Estimates, from a fitted model

# ML-estimated Vickers hardness [GPa]; ML-estimated bulk modulus [GPa]; ML-estimated average atomic volume [Å^3]; ML-estimated melting point [kelvin]; ML-estimated total thermal conductivity [W/(m K)]
ScRh3B0.4C0.6 7.5 221 13.2 1900 16.8
CrYNi 4.6 95 17.2 1300 4.37
dicobalt trioxide 16 236 9.0 1800 17.2
La2Cd5Sn 2.5 56 26 1200 12.1
Al2ReRh5 6.0 244 13.7 1800 16.3
Sn2Os 3.8 138 20 1600 19.2
KCd9S6BrF12 1.8 54 18.1 1000 1.04
Al0.97Ga0.03As 5.7 74 23 1800 35.3